Surrogate-model predictions for known or invented materials:

We ran ML-r2SCAN with HSE06 band edges on a Nb-on-Co antisite (Nb_Co) in orthorhombic CoNb2O6 (space group Pbcn) (remark: further charges may be stable) and found that its acceptor ionization energy (0/1-) is 3.4 eV.
When the (110) monoclinic PdSe2 surface (space group P21/c) is calculated with ML-r2SCAN+rVV10, the ionisation energy is 5.3 eV.